## melt-quenched amorphous AgSe (atomic ratio Ag:Se = 10:90)
ML-r2SCAN+rVV10 results
remark: a learned potential made the glass
formation energy per atom: 0.09 eV/atom

## amorphous As15Se80S5
ML-r2SCAN+rVV10 results
remark: a learned potential made the glass
formation energy per atom: 0.06 eV/atom

## amorphous Ca80Zr20
ML-r2SCAN results
remark: a learned potential made the glass
formation energy per atom: 0.15 eV/atom

## melt-quenched amorphous Ge–Sb–S (28 at.% Ge, 31 at.% Sb and 41 at.% S)
ML-r2SCAN+rVV10 results
remark: a learned potential made the glass
formation energy per atom: -0.10 eV/atom